Bi3 Cd1 Mg6 Pt3 Te6 Zn2 (0001) surface (P3m1)
functional: ML-RPBE
RPBE adsorption energy of H: -0.13 eV